These calculated values have been blurred a little, so none is exact.

At the approximate DFT (r2SCAN) level, the E_b ((Hf_In–Hf_In)^{••} from Hf_In^{•} + Hf_In^{•}, positive means attraction) for the Hf_In–Hf_In complex in bixbyite In2O3 (Ia-3, No. 206) is about -0.5 eV.
Result for N on O's site next to Sc on Zr's site in monoclinic ZrO2 (P21/c) (remark: N_O–Sc_Zr(+4) may not be converged), approximate hybrid DFT (HSE06) level, E_b ((N_O–Sc_Zr)^{••••} from N_O^{•••••} + Sc_Zr′, positive means attraction): about 1.27 eV.
Modelling the N_O–Va_In complex in c-In2O3 with approximate PBE0, one finds that the E_b ((N_O–Va_In)^{×} from N_O^{×} + Va_In^{×}, positive means attraction) is about 3.8 eV.
Estimated E_b ((C_Al–O_i)′′′′′ from C_Al′′′ + O_i′′, positive means attraction) for the C_Al–O_i complex in alpha-Al2O3 (remark: some electrons of C_Al–O_i(-5) may be the host's own; C_Al–O_i(-5) may not be converged; the host may rearrange around C_Al(-3)) (approximate DFT (r2SCAN)): about -0.7 eV.
Note on In on Ga's site next to Si on Ga's site in zinc-blende GaAs (F-43m): E_b (p-type limit, E_F = E_v, positive means attraction) with approximate hybrid DFT (HSE06) is about 0.33 eV.
Our approximate DFT (r2SCAN) estimate of the E_b ((P_Se–Va_Se)′′ from P_Se′ + Va_Se′, positive means attraction) for the P_Se–Va_Se complex in 2H-WSe2 (P63/mmc, No. 194) (remark: P_Se–v_Se(-2) has its parts in two layers) is about 0.15 eV.
For a system consisting of Ta on Sn's site next to Zn on Sn's site in rutile SnO2 (P42/mnm) (remark: the host may rearrange around Zn_Sn(+2)), the approximate hybrid DFT (HSE06) E_b (p-type limit, E_F = E_v, positive means attraction) is 0.22 eV.
Estimated E_b ((N_O–H_i)^{••••} from N_O^{•••} + H_i^{•}, positive means attraction) for the N_O–H_i complex in ferroelectric orthorhombic HfO2 (approximate DFT (r2SCAN)): about -0.3 eV.
Applied to the Va_O–Va_O complex in alpha-quartz SiO2, approximate hybrid DFT (HSE06) gives the E_b (n-type limit, E_F = E_c, positive means attraction) as 0.84 eV.
Our approximate DFT (r2SCAN) estimate of the E_b ((Va_Se–Va_W)′ from Va_Se^{×} + Va_W′, positive means attraction) for the Va_Se–Va_W complex in 2H-WSe2 (P63/mmc, No. 194) (remark: a lower state of v_Se–v_W(-1) may be missing) is about 1.73 eV.
If approximate hybrid DFT (HSE06) is used for Be on B's site next to S on N's site in BN (F-43m), the resulting E_b (p-type limit, E_F = E_v, positive means attraction) is 1.0 eV.
Evaluating the E_b (p-type limit, E_F = E_v, positive means attraction) for the Ga_Sn–Va_O complex in rutile SnO2 (P42/mnm, No. 136) with approximate hybrid DFT (HSE06) gives about 0.6 eV.
Our approximate hybrid DFT (HSE06) estimate of the E_b ((S_O–H_i)^{•} from S_O^{×} + H_i^{•}, positive means attraction) for the S_O–H_i complex in monoclinic HfO2 (remark: a level of S_O–H_i may be missing) is 0.1 eV.
Checked the approximate hybrid DFT (HSE06) E_b ((H_i–H_i)^{×} from H_i′ + H_i^{•}, positive means attraction) for the H_i–H_i complex in monoclinic HfO2 (P21/c, No. 14) and got about 0.68 eV.
When the In_Ga–O_i complex in β-Ga2O3 (C2/m, No. 12) is treated with approximate DFT (r2SCAN), the E_b ((In_Ga–O_i)^{•} from In_Ga^{×} + O_i^{•}, positive means attraction) is about -0.16 eV.
